Machine-learning estimates, not calculations

orthorhombic GeS(001) covered by rhombohedral Sb2TeSe2(0001) by ML-predicted r²SCAN+rVV10 => work of separation 0.2 J/m²
Pm-3n V3Si(100) on Fm-3m NaI(110) by ML-predicted r²SCAN+rVV10 (remark: this method failed a lab check: work of separation) => work of separation 0.8 J/m²
Pnnm Ti2Se(100) on P63/mmc Cd(0001) by ML-predicted r²SCAN+rVV10 => work of separation 1.8 J/m²
tetragonal TaP(103) covered by L12 Ni3Si(110) by ML-predicted r²SCAN+rVV10 => work of separation 4 J/m²
rhombohedral LiRhO2(10-14) covered by orthorhombic TiGe2(111) by ML-predicted r²SCAN+rVV10 (remark: this method failed a lab check: work of separation) => work of separation 1.7 J/m²
trigonal CaMg2N2(10-11) covered by tetragonal Co2B(110) by ML-predicted r²SCAN+rVV10 (remark: this method failed a lab check: work of separation) => work of separation 2.1 J/m²
P-421m BaS3(100) on F-43m CdS(111)A by ML-predicted r²SCAN+rVV10 => work of separation 0.8 J/m²
orthorhombic SrCO3(001) covered by orthorhombic CoB(001) by ML-predicted r²SCAN+rVV10 (remark: this method failed a lab check: work of separation) => work of separation 1.2 J/m²
I4/mmm ZrH2(101) on P6222 NbGe2(10-10) by ML-predicted r²SCAN+rVV10 => work of separation 2.3 J/m²
Pd(001) on SrF2(111) (fluorite structure) by ML-predicted r²SCAN+rVV10 (remark: this method failed a lab check: a work of adhesion's change between two substrates) => work of separation 0.6 J/m²
rhombohedral KLaTe2(10-14) covered by L12 ScRh3(110) by ML-predicted r²SCAN+rVV10 (remark: this method failed a lab check: work of separation) => work of separation 1.7 J/m²
trigonal Ta2C(10-10) covered by γ′-Cu3Al(001) by ML-predicted r²SCAN+rVV10 => work of separation 4.2 J/m²
C49 ZrSi2(010) covered by δ-Ni2Si(001) by ML-predicted r²SCAN+rVV10 => work of separation 4.2 J/m²
cubic RbF(100) covered by trigonal Ti2O(01-11) by ML-predicted r²SCAN+rVV10 (remark: this method failed a lab check: work of separation) => work of separation 0.5 J/m²
perovskite LaLuO3(001) covered by cubic ZnAl2O4(110) by ML-predicted r²SCAN+rVV10 => work of separation 2.6 J/m²
cubic NaBr(100) covered by cubic VN(100) by ML-predicted r²SCAN+rVV10 (remark: this method failed a lab check: work of separation) => work of separation 0.4 J/m²
orthorhombic BaPdS2(010) covered by bcc W(110) by ML-predicted r²SCAN+rVV10 (remark: this method failed a lab check: work of separation) => work of separation 2.1 J/m²
hexagonal ZnO(0001)B covered by cubic ScPd3(111) by ML-predicted r²SCAN+rVV10 (remark: this method failed a lab check: work of separation) => work of separation 2.4 J/m²
Fd-3m HfMo2(111) on Imm2 SrSi6N8(010) by ML-predicted r²SCAN+rVV10 (remark: this method failed a lab check: work of separation) => work of separation 3.4 J/m²
P63/mmc NbSe2(0001) on Pmmn Ag3Sn(100) by ML-predicted r²SCAN+rVV10 => work of separation 0.9 J/m²
P42/mnm RuO2(101) on P63/mmc NbSe2(0001) by ML-predicted r²SCAN+rVV10 => work of separation 0.4 J/m²
monoclinic ZnV2O6(001) covered by fcc Pb(111) by ML-predicted r²SCAN+rVV10 (remark: this method failed a lab check: work of separation) => work of separation 0.4 J/m²
tetragonal Ta3B2(110) covered by hexagonal Sr(10-11) by ML-predicted r²SCAN+rVV10 => work of separation 2.3 J/m²
tetragonal AlGaAs2(100) [zincblende (110)] covered by tetragonal LaCuOS(102) by ML-predicted r²SCAN+rVV10 => work of separation 1.1 J/m²
fcc Ac(111) covered by hexagonal TaSi2(10-11) by ML-predicted r²SCAN+rVV10 => work of separation 2.6 J/m²
rhombohedral CsICl2(11-20) covered by rhombohedral Ba2BiSbO6(0001) by ML-predicted r²SCAN+rVV10 => work of separation 0.3 J/m²
Pmmn Cu3Sn(100) on P63/mmc Tc(10-10) by ML-predicted r²SCAN+rVV10 => work of separation 3.5 J/m²
delafossite PtCoO2(0001) covered by cubic Pd16S7(110) by ML-predicted r²SCAN+rVV10 => work of separation 4.2 J/m²
trigonal Li2CeP2(10-11) covered by fcc Pt(100) by ML-predicted r²SCAN+rVV10 (remark: this method failed a lab check: work of separation) => work of separation 3 J/m²
cubic MgTe2(110) covered by cubic Fe(110) by ML-predicted r²SCAN+rVV10 (remark: this method failed a lab check: work of separation) => work of separation 1.9 J/m²
rhombohedral LaAlO3(01-12) covered by cubic LaRu2(110) by ML-predicted r²SCAN+rVV10 (remark: this method failed a lab check: work of separation) => work of separation 2 J/m²
R-3m RbErO2(0001) on R-3m SmSI(0001) by ML-predicted r²SCAN+rVV10 => work of separation 0.3 J/m²